Within ML-r2SCAN+rVV10, a film of cubic InP (111)A on rhombohedral KLuS₂ (0001) (remark: this method failed a lab check) is found to have a work of separation W_sep of 0.4 J/m^2.